SnSi23 in P3m1
functional: ML-r2SCAN+rVV10
remark: without LO-TO splitting
ω_max(Γ): 520 cm-1